Estimates, from a fitted model

# ML-estimated formation enthalpy [eV/atom]; ML-estimated thermal conductivity [W/(cm K)]
Al3 Ta5 is -0.27 0.153
Li4ZrMo2F20 is -3.00 0.0144
Li3 Sb4 Tl3 is -0.27 0.0166
Fe₂.₈Nd₀.₂O₄ is -1.82 0.053
Nd1 Ti2 (Fd3̄m) is 0.00 0.087
Ge1 O8 Pb1 S1 Ti1 is -2.00 0.0159
Cl1 Cs1 H4 O4 is -0.72 0.0077
Cu1 O3 Tb1 is -2.32 0.0450
Fe2 Ga1 P1 is -0.39 0.082
Yb4Ti3O12 is -3.60 0.0311
Pb1 Ti1 is -0.19 0.0484
TmO2 is -3.43 0.052
TeF6 is -2.07 0.0191
Hg3 I7 In1 Li1 is -0.59 0.00291
Co8In is 0.01 0.340
Fe1 Yb2 is -0.02 0.0309
In₀.₀₈Pt₀.₉₂ is -0.07 0.383
Nb2 O9 Sr4 is -3.19 0.0229
Mg1 Mn3 is -0.03 0.103
F5 Na1 S1 is -2.08 0.0125
In3 N21 Sr15 W4 is -0.96 0.0219
F3 Ga1 Ge1 is -2.24 0.0193
Ge2 Mo1 Ti1 is -0.47 0.069
Sc₀.₀₅₆₂Fe₂.₇₅₃₈Al₀.₀₈O₄ is -1.79 0.078
Cl1 La1 O4 Tb2 is -3.70 0.0279
O3 Si1 Zn2 (P1̄) is -2.25 0.052
As15 Na1 is -0.04 0.0231
N2 Te1 is 0.69 0.073
Tb3In5O12 is -2.68 0.061
Mn1 O4 Ru1 is -1.46 0.088
Cs1 F3 H2 is -2.17 0.0100
HfCuS2 is -1.29 0.0165